Surrogate-model predictions for real and hypothetical materials

| Crystal | Symmetry | Theory | ρλ [×10⁻¹⁶ Ω m²] |
|---|---|---|---|
| Fe₄Pd₁₅Y | P4/mmm | ML-r2SCAN | 17.2 |
| Ag₂AlSn | P4/mmm | ML-r2SCAN | 11.0 |
| PdAu₂ | I4/mmm | ML-r2SCAN | 10.4 |
| Ba₂Pt₃Ge | Pmm2 | ML-r2SCAN | 24.7 |
| Co₄C₃Zn | Pmmm | ML-r2SCAN | 20.9 |
| Rh₄Te₃ | R-3m | ML-r2SCAN+rVV10 | 17.4 |
| Y₅Mg₂Rh₂Cu | P4/mbm | ML-r2SCAN | 22.6 |
| KU2Se6 | Immm | ML-r2SCAN+rVV10 | 43.5 |
| La₂ScSnO | P4/mmm | ML-r2SCAN | 19.2 |
| LaNi₂Zn₂ | I4/mmm | ML-r2SCAN | 11.8 |
| SrY₂CrS₄ | I-42m | ML-r2SCAN | 99 |
| Mg₄TiGa₅ | P4/mmm | ML-r2SCAN | 12.1 |
| FeNi₅Pt₂ | Pbam | ML-r2SCAN | 9.7 |
| MnAl₈ | I4/mmm | ML-r2SCAN | 11.7 |
| Ba₂RhGe₂ | C2/m | ML-r2SCAN+rVV10 | 34.0 |
| La₅Se₂S₅ | C2/m | ML-r2SCAN | 87 |
| Nb₁₂WSn₃ | Pmmm | ML-r2SCAN | 20.3 |
| rock-salt TmSb | - | ML-r2SCAN+rVV10 | 63.6 |
| Ca3AuSn3Si2 | P-62m | ML-r2SCAN | 18.5 |
| LaAlMg₂ | P4/mmm | ML-r2SCAN+rVV10 | 18.3 |
| BaAuGe | P2₁3 | ML-r2SCAN | 64.3 |
| Zr9In6Re2Ag3Pd4 | P4/nmm | ML-r2SCAN | 33.3 |
| CaIrAl₂ | Cmcm | ML-r2SCAN | 15.3 |
| BaPd | Pnma | ML-r2SCAN | 155 |
| NpZn₄Sn₈ | I4/mmm | ML-r2SCAN | 17.7 |
| AuCo₈ | I4/mmm | ML-r2SCAN | 8.9 |
| Zr8Sn2B3N3 | P-3m1 | ML-r2SCAN | 23.4 |
| NbCo₄Pt | P4/mbm | ML-r2SCAN | 13.1 |
| In₃Ag₂Zn₄ | C2/m | ML-r2SCAN | 11.5 |
| Sr₁₅Zr₇Si₆Sb₄ | Pnnm | ML-r2SCAN | 96 |
| Ti₂CoGa₂ | I4₁/amd | ML-r2SCAN | 32.5 |
| Ca₂Mn₃In | Pmmm | ML-r2SCAN | 26.5 |